Estimates for ideal, clean interfaces

P4/nmm LaCuOSe(102) on P4/nmm BiOI(001) by ML-predicted r2SCAN+rVV10 → work of separation per unit area 0.5 J m⁻²
rhombohedral NaRhO2(10-14) on triclinic In4Sn3O12(001) by ML-predicted r2SCAN+rVV10 → work of separation per unit area 1.7 J m⁻²
hexagonal RhTe(10-11) on rhombohedral Sb(0001) by ML-predicted r2SCAN+rVV10 → work of separation per unit area 1.2 J m⁻²
rhombohedral Ni3C(01-12) on tetragonal Nb5Si3(110) by ML-predicted r2SCAN+rVV10 → work of separation per unit area 4.6 J m⁻²
Pbam Y4C5(110) on Pnma ZrPtGe(100) by ML-predicted r2SCAN+rVV10 → work of separation per unit area 2.7 J m⁻²
Fm-3m Al(111) on P4/mmm NbIr(100) by ML-predicted r2SCAN+rVV10 → work of separation per unit area 4.7 J m⁻²
cubic VIr3(110) on orthorhombic P(010) by ML-predicted r2SCAN+rVV10 (remark: this method failed a lab check: work of separation) → work of separation per unit area 3.6 J m⁻²
P41212 TeO2(101) on Pnma BeAl2O4(010) by ML-predicted r2SCAN+rVV10 → work of separation per unit area 1.1 J m⁻²
cubic Fe3Al(100) on cubic SrO(100) by ML-predicted r2SCAN+rVV10 (remark: this method failed a lab check: work of separation) → work of separation per unit area 1.3 J m⁻²
cubic TbMg(100) on cubic Nb(110) by ML-predicted r2SCAN+rVV10 → work of separation per unit area 2.9 J m⁻²
Pm-3m NbIr3(100) on Im-3m Nb(100) by ML-predicted r2SCAN+rVV10 → work of separation per unit area 5.6 J m⁻²
orthorhombic KCuO2(010) on cubic LiF(100) by ML-predicted r2SCAN+rVV10 → work of separation per unit area 0.2 J m⁻²
orthorhombic TaIrTe4(001) on tetragonal Pa(110) by ML-predicted r2SCAN+rVV10 → work of separation per unit area 1.5 J m⁻²
hexagonal Ru(0001) on cubic AlP(111)B by ML-predicted r2SCAN+rVV10 (remark: this method failed a lab check: work of separation) → work of separation per unit area 3.3 J m⁻²
tetragonal PdHg(101) on orthorhombic Ru5Si3(100) by ML-predicted r2SCAN+rVV10 → work of separation per unit area 2.8 J m⁻²
hexagonal Ru(0001) on hexagonal K3As(10-11) by ML-predicted r2SCAN+rVV10 (remark: this method failed a lab check: work of separation) → work of separation per unit area 1.4 J m⁻²
Ni(111)–Ca-terminated CaTiO3(010) interface by ML-predicted r2SCAN+rVV10 (remark: this method failed a lab check: a work of adhesion's change between two substrates) → interface separation energy 1.2 J m⁻²
cubic V3Ge(110) on cubic LiZnN(110) by ML-predicted r2SCAN+rVV10 (remark: this method failed a lab check: work of separation) → work of separation per unit area 3.5 J m⁻²
orthorhombic MoP2(111) on cubic FeNi3(110) by ML-predicted r2SCAN+rVV10 → work of separation per unit area 3.8 J m⁻²
cubic SmRh(111) on hexagonal Sr(10-10) by ML-predicted r2SCAN+rVV10 → work of separation per unit area 2 J m⁻²
cubic Fe(110) on cubic Ti3InN(100) by ML-predicted r2SCAN+rVV10 → work of separation per unit area 4.1 J m⁻²
cubic ZnAl2O4(110) on tetragonal BaSrTi2O6(100) [perovskite (110)] by ML-predicted r2SCAN+rVV10 → work of separation per unit area 2.8 J m⁻²
trigonal Co2AlSi2(0001) on rhombohedral Pd20Te7(11-20) by ML-predicted r2SCAN+rVV10 → work of separation per unit area 2.9 J m⁻²
trigonal IrGe4(0001) on hexagonal LaZn5(0001) by ML-predicted r2SCAN+rVV10 → work of separation per unit area 2.4 J m⁻²